Output of a DFT surrogate for real and hypothetical materials (not simulated directly):

| Crystal | Symmetry | Case | Method | Result |
|---|---|---|---|---|
| Bi2Fe4O9 | R3m, rhombohedral | neutral O vacancy, O-rich limit | ML-DFT (r2SCAN) | formation energy 3.36 eV |
| RbTaO3 | P-4, tetragonal | - | ML-r2SCANh | low-frequency dielectric constant 18.5 |